Surrogate-model predictions

At the ML-estimated HSE06 level, the C_O-F_O complex in wurtzite ZnO (remark: shallow levels aren't counted) shows a location of ε(+1/0) above the valence band edge of 1.53 eV.